Learned estimates of DFT results for known or invented materials (not simulated directly).

Compound & Symmetry & Functional & Refractive index at 589 nm (along c) \\
\hline
CuAl5Te8 & C2/c & ML-r2SCAN+rVV10 shifted to the HSE06 gap & 3.19 \\
MnMg₃O₄ & Fmmm & ML-r2SCAN+U shifted to the HSE06 gap & 1.82 \\
CaCr2O4 & Cmcm & ML-r2SCAN+U shifted to the HSE06 gap & 2.14 \\
CsKBr2 & P4/nmm & ML-r2SCAN+rVV10 shifted to the HSE06 gap & 1.64 \\
In₃AsS₃ & Pmn2₁ & ML-r2SCAN+rVV10 shifted to the HSE06 gap & 2.84 \\
BiGaO3 & Pna21 & ML-r2SCAN shifted to the HSE06 gap & 2.30 \\
Ga₂PtSiS₆ & P4₂/m & ML-r2SCAN+rVV10 shifted to the HSE06 gap & 2.65 \\
SrK₂CsBr₅ & Immm & ML-r2SCAN+rVV10 shifted to the HSE06 gap & 1.68 \\
Au₃K₂FrSb₂ & R3̄m & ML-r2SCAN+rVV10 shifted to the HSE06 gap & 4.33 \\
PaCaCsSe₂₄S₇ & P2₁ & ML-r2SCAN+rVV10 shifted to the HSE06 gap & 3.01 \\
K2PbOTe & P-1 & ML-r2SCAN shifted to the HSE06 gap & 2.36 \\